At the ML-r²SCAN+rVV10 level, amorphous Al71Hf14Te9Zn6 oxide (remark: a learned potential made the glass) shows a tensile modulus of 141 GPa.
According to ML-r²SCAN+rVV10, a-(ZrO$_2$)$_{0.627}$(Al$_2$O$_3$)$_{0.307}$(HfO$_2$)$_{0.065}$ (remark: a learned potential made the glass) has a tensile modulus of 147 GPa.
At the ML-r²SCAN+rVV10 level, a-(SiO$_2$)$_{0.828}$(La$_2$O$_3$)$_{0.075}$(GeO$_2$)$_{0.097}$ (remark: a learned potential made the glass) shows a tensile modulus of 63 GPa.
According to ML-DFT-r2SCAN, Fe$_{71}$Al$_{19}$W$_{10}$ metallic glass (at.%) (remark: a learned potential made the glass; the modulus is about 15% above a fully relaxed glass's) has a tensile modulus of 149 GPa.
At the ML-r²SCAN+rVV10 level, a-(SiO$_2$)$_{0.726}$(Y$_2$O$_3$)$_{0.229}$(B$_2$O$_3$)$_{0.045}$ (remark: a learned potential made the glass) shows a tensile modulus of 81 GPa.
At the ML-DFT-r2SCAN level, amorphous Co57Ni17Fe20Ta6 (remark: a learned potential made the glass; the modulus is about 15% above a fully relaxed glass's) shows a tensile modulus of 158 GPa.
According to ML-r²SCAN+rVV10, a-(SiO$_2$)$_{0.63}$(TiO$_2$)$_{0.24}$(BaO)$_{0.13}$ (remark: a learned potential made the glass) has a tensile modulus of 62 GPa.
According to ML-r²SCAN+rVV10, a-(Ga$_2$O$_3$)$_{0.618}$(Al$_2$O$_3$)$_{0.2}$(SiO$_2$)$_{0.182}$ (remark: a learned potential made the glass) has a tensile modulus of 115 GPa.
According to ML-DFT-r2SCAN, Fe$_{71}$Zr$_{12}$B$_{17}$ metallic glass (at.%) (remark: a learned potential made the glass; the modulus is about 15% above a fully relaxed glass's) has a tensile modulus of 147 GPa.
At the ML-r²SCAN+rVV10 level, a-As$_{14}$Sb$_{35}$Se$_{51}$ (at.%) (remark: a learned potential made the glass) shows a tensile modulus of 20 GPa.
At the ML-DFT-r2SCAN level, Cu$_{88}$P$_{12}$ metallic glass (at.%) (remark: a learned potential made the glass; the modulus is about 15% above a fully relaxed glass's) shows a tensile modulus of 87 GPa.
At the ML-r²SCAN+rVV10 level, a-(Al$_2$O$_3$)$_{0.57}$(Nb$_2$O$_5$)$_{0.43}$ (remark: a learned potential made the glass) shows a tensile modulus of 112 GPa.